1. LiSn$_{3}$Te$_{4}$ [I4/mmm], (1 1 4) facet: ML-RPBE adsorption energy of N by RPBE 1.87 eV
2. Cs$_{2}$Ba$_{4}$Sr$_{5}$TeO$_{18}$ [P-3m1]: ML-r2SCAN+U predicted band gap 2.79 eV